Estimated by a model fitted to DFT

{"compound": "tetragonal ZrO2", "system": "vacancy-assisted C on O sites (with V_O) with charge 0", "method": "estimated HSE06", "migration barrier [eV]": 1.47}